Within ML-r2SCAN+rVV10, yttrium oxysulfide (Y2O2S) (P-3m1) is found to have a shear modulus μ of 73 GPa. Within ML-HSE06, the O self-interstitial in potassium zinc phosphate (KZnPO4) (Pna21) (remark: further charges may be stable) is found to have an E(0/1-) - E_VBM of 3.2 eV. Within ML-r2SCAN, Ga2CoGe2Pt (R3m) is found to have a shear modulus μ of 30 GPa. Within ML-r2SCAN+rVV10, Pnma Mg2SiO4 (100) with a Pnma Fe3C (110) overlayer (remark: this method failed a lab check) is found to have a separation work of 1.3 J/m2. Within ML-RPBE, Np3Ge2As2 (10-10) (P-62m) is found to have a carbon adsorption energy calculated with the RPBE functional of 2.7 eV. amorphous La0.37Zr0.23Ga0.23Ge0.17O1.7 was studied in ML-r2SCAN+rVV10 (remark: a learned potential made the glass), where its modulus of elasticity in tension equals 93 GPa. Within ML-r2SCAN, the a-Al2O3–crystalline Sr3Lu interface (remark: a learned potential made the glass; this method failed a lab check) is found to have an effective work function (EWF) of 3.2 eV. Within ML-r2SCAN with HSE06 band edges, a PtGe/AlN (10-10) stack (remark: this method failed a lab check) is found to have an n-type Schottky barrier of 2.9 eV. Within ML-r2SCAN+rVV10 with HSE06 band edges, Cr(110) on TiO2-ended SrTiO3(001) (cubic perovskite structure) is found to have an n-type Schottky barrier of 0.0 eV. MoIr5Pt3 (01-15) (R-3m) was studied in an ML model of the study of adsorption in HSE06+D4 (starting from r2SCAN+rVV10's structures), where its O adsorption energy (HSE06+D4) equals -0.1 eV. The (10-14) surface of LaMg3 (R-3m) was studied in ML-r2SCAN+rVV10, where its work function φ equals 3.4 eV. the interface between a-Ti0.6Si0.4O2 and monolayer WSe2 was studied in ML-r2SCAN with hybrid band edges (remark: a learned potential made the glass; this method failed a lab check), where its barrier height for electrons going from WSe2 to Ti0.6Si0.4O2 equals 0.2 eV.